amorphous IGZO (Zn:Ga:In = 73:17:10) was studied in ML-r2SCAN+rVV10 (remark: a learned potential made the glass), where its dens. equals 5.6 g/cm3. amorphous Fe-B-Ta (15 at.% B and 6 at.% Ta, balance Fe) was studied in ML-r2SCAN (remark: a learned potential made the glass), where its dens. equals 8.4 g/cm3. amorphous Co-Si-B (16 at.% Si and 13 at.% B, balance Co) was studied in ML-r2SCAN (remark: a learned potential made the glass), where its dens. equals 7.8 g/cm3. amorphous Al-doped La2O3 (22 cation % Al) was studied in ML-r2SCAN+rVV10 (remark: a learned potential made the glass), where its dens. equals 5.8 g/cm3.